Estimates, from a fitted model

For each compound: ML-estimated elastic constant C11 [gigapascals]; ML-estimated rigidity [GPa]; ML-estimated highest optical phonon frequency [cm⁻¹]
Mg0.06Al3.94ZnCoO8, 290 100 798
Ho2Pd2O7, 340 90 664
AgTe2S2ClO13, 64 16 1275
Ni0.2C0.8 (Im-3m), 390 120 1397
Br12K2Ru2Te, 21 6.1 268
Si0.95Sb0.05, 140 54 526
ordered K1.5Li0.5CrO4, 52 14 965
Cu1.98SiAg0.02HgSe4, 90 24 427
W3Sb7, 190 62 231
AlZn2, 130 36 268
Ta0.74W0.26, 320 80 186
HoNi2BSe2, 170 43 654
La7O12, 210 45 460
Ti5Cu3, 180 54 306
CsB2F7, 22 6.4 1173
Ba3CoV2O9, 150 42 885
Sn3Mg0.95Ni0.05Nb2O9, 130 37 803
PrSn6, 75 21 157
GdSi4, 160 55 453
Nd2Hf3Mn3Al2O15, 290 90 793
Al0.49Sc0.51N, 320 110 742
beryllium carbonate, 210 59 1616
Ti0.7V0.3 (Im-3m), 140 30 280
Li14Mn2O9 (P-3), 160 56 647